Machine-learning estimates, not calculations

Within ML-r2SCAN+rVV10, the Ti6Ge5 (010) [Ibam]/NaCl (100) [Fm-3m] interface (remark: this method failed a lab check: work of separation) is found to have a work of separation per unit area of 0.5 J/m².